ML estimates for real and hypothetical materials (not first-principles results):

Crystal, Symmetry, Case, Method, Cl adsorption energy (RPBE) [eV]
Gd₆Ag₂Sn intermetallic, Cm, (021) face, ML-RPBE, -2.90